Machine-learning estimates, not calculations

1. Na(110) deposited on LaMg(110): estimated r²SCAN+rVV10 separation work 0.79 J/m2
2. NdGa2(0001) deposited on YB4(001): estimated r²SCAN+rVV10 separation work 3.75 J/m2
3. Zn2SnO4(101) [spinel (111)] deposited on HfS2(0001): estimated r²SCAN+rVV10 separation work 0.53 J/m2
4. MgB2(10-11) deposited on PrCd(100): estimated r²SCAN+rVV10 separation work 2.34 J/m2
5. CaZnF4(001) deposited on AlGa3N4(010) [wurtzite (11-20)]: estimated r²SCAN+rVV10 separation work 2.3 J/m2
6. InTe(111) deposited on Ti2InN(0001): estimated r²SCAN+rVV10 separation work 2.6 J/m2
7. RbCl(100) deposited on HfS2(0001): estimated r²SCAN+rVV10 separation work 0.23 J/m2
8. Pmmn RuB2(001) on Pbam Y4C5(100): estimated r²SCAN+rVV10 separation work 2.21 J/m2
9. ZnSe(110) deposited on WS2(0001): estimated r²SCAN+rVV10 separation work 0.25 J/m2
10. Pbcn W2C(101) on P63/mmc Tb(0001): estimated r²SCAN+rVV10 separation work 4.38 J/m2
11. Ir(110) deposited on V2B3(010): estimated r²SCAN+rVV10 separation work 5.66 J/m2
12. Hf5Si3(0001) deposited on MnTe(10-10): estimated r²SCAN+rVV10 (remark: this method failed a lab check: work of separation) separation work 1.96 J/m2
13. W5Si3(101) deposited on Ta2C(01-11): estimated r²SCAN+rVV10 separation work 4.68 J/m2
14. WC(10-10) deposited on Ru(10-11): estimated r²SCAN+rVV10 separation work 5.44 J/m2
15. Nb3Au(110) deposited on hexagonal CdSe(11-20): estimated r²SCAN+rVV10 (remark: this method failed a lab check: work of separation) separation work 2.29 J/m2
16. LuPd(100) deposited on TaSe3(001): estimated r²SCAN+rVV10 separation work 2.87 J/m2